Estimates, from a fitted model

Columns: ML-estimated heat of formation [eV/atom]; ML-estimated shear modulus μ [GPa]
Li1.47Cd0.53: -0.15 9
HoAs5: -0.53 34
Rb2P2O4: -2.19 12
Mn3In3Sn4Pd: -0.18 32
VCuH3O5: -1.46 24
Cu0.828Cs0.092Co2.07Te4: -0.24 27
Gd5O4(SeO3)2Cl3 [C2/m]: -2.85 33
SrGa4S7: -1.22 23
ErNi1.6Ru0.4: -0.44 51
Zn3Re8O31: -1.61 17
BaAl1.2Tl2.8: -0.29 19
As0.9P0.1O1.01: -1.17 13
Sr5Sn4: -0.68 20
BiS0.07Te0.93Br: -0.44 10
BaY2MnS5 [I4/mcm]: -2.10 34
Co3O5: -1.18 80